Estimates, from a fitted model

For each compound: ML-estimated photoelectric threshold [eV]; ML-estimated formation enthalpy [eV per atom]; ML-estimated volume per atom [Å³]; ML-estimated Debye temperature θ_D [K]
ordered AlAs₀.₂₅P₀.₇₅, 6.2, -0.76, 21.0, 480
NdNbSe₄ (neodymium niobium selenide), 5.9, -1.37, 24.5, 227
CdHg(OSiN)₄, 7.0, -1.64, 12.31, 478
Yb1.27In0.73Se3 (Fddd), 5.6, -1.46, 26.8, 191
CH6NSnI0.45Cl2.55, 6.3, -0.50, 15.80, 187
ZrCBr₃NCl₆, 7.9, -0.77, 29.0, 139
Rb₃SnBi₂I₂Cl₉, 6.7, -1.35, 33.7, 137
Zn₀.₈₃Sn₁.₁₇C₂ (zinc tin carbide), 5.0, 0.44, 15.91, 342
TcI4, 6.0, -0.24, 36.9, 113
Fe₂GeBi₈SeS₁₄, 5.2, -0.38, 24.1, 204
Xe₀.₉₂Ca₀.₀₈, 8.6, -0.54, 56.8, 74.2
Zr2Ag2GeF14 (C2/m), 8.8, -3.01, 14.58, 242
Mn₀.₈Ge₀.₂O₂, 8.1, -1.86, 9.49, 691
Co₃P₃PbS₁₀, 6.1, -0.47, 19.90, 245
Rb₅SnAs₃ (rubidium tin arsenide), 2.5, -0.54, 37.0, 147
C2OS2N2, 7.1, 0.21, 17.13, 204
BaCuSe₀.₉₇Pt₀.₀₃F, 4.3, -2.22, 20.5, 249
Cs₆LaN₃ (cesium lanthanum nitride), 2.2, -0.33, 34.3, 111
Ba₀.₉₃La₀.₀₇GeO₃, 6.5, -2.65, 16.76, 341
Zn₂BHN₂, 6.0, -0.48, 12.04, 371
Zn0.57Sn1.43N2, 5.4, -0.04, 13.54, 435
P₂S₅, 6.5, -0.24, 25.2, 210
intermetallic Ca₂.₉Sm₁.₁Bi₃, 3.9, -1.05, 32.0, 192
KSnCl3, 6.7, -1.58, 30.0, 168